# Approximate values from a learned model for materials that may not exist (not first-principles results)

ML-r2SCAN+rVV10 with HSE06 band edges gives the 1L-WSi2N4/Pd(100) interface (remark: this method failed a lab check) a Schottky barrier Φ_n of 1.08 eV. ML-r2SCAN+rVV10 with HSE06 band edges predicts that the 1L-PdSe2/TiN(100) interface (remark: this method failed a lab check) has a Schottky barrier Φ_n of 0.66 eV. ML-r2SCAN+rVV10 with HSE06 band edges predicts that the 1L-GaSe/Au(110) interface (remark: this method failed a lab check) has a Schottky barrier Φ_n of 0.81 eV. ML-r2SCAN+rVV10 with HSE06 band edges gives the 1L-HfS2/Ir(100) interface (remark: this method failed a lab check) a Schottky barrier Φ_n of 0.67 eV. ML-r2SCAN+rVV10 with HSE06 band edges gives the 1L-HfS2/ZrTe2 interface (remark: this method failed a lab check) a Schottky barrier Φ_n of 0.29 eV. ML-r2SCAN+rVV10 with HSE06 band edges gives the 1L-Bi2Se3/Zr(0001) interface (remark: this method failed a lab check) a Schottky barrier Φ_n of -0.47 eV. ML-r2SCAN+rVV10 with HSE06 band edges gives the 1L-ZrNCl/Pb(110) interface (remark: this method failed a lab check) a Schottky barrier Φ_n of 0.13 eV. ML-r2SCAN+rVV10 with HSE06 band edges predicts that the 1L-h-BN/NiAl(110) interface (remark: this method failed a lab check) has a Schottky barrier Φ_n of 3.43 eV. ML-r2SCAN+rVV10 with HSE06 band edges predicts that monolayer BiOCl on Pb(100) (remark: this method failed a lab check) has a Schottky barrier Φ_n of -0.30 eV. ML-r2SCAN+rVV10 with HSE06 band edges gives the 1L-PtTe2/VS2 interface (remark: this method failed a lab check) a Schottky barrier Φ_n of 0.91 eV. ML-r2SCAN+rVV10 with HSE06 band edges predicts that the 1L-GaSe/Bi(0001) interface (remark: this method failed a lab check) has a Schottky barrier Φ_n of 0.64 eV. ML-r2SCAN+rVV10 with HSE06 band edges predicts that the 1L-WSe2/Cr(100) interface (remark: this method failed a lab check) has a Schottky barrier Φ_n of 0.66 eV.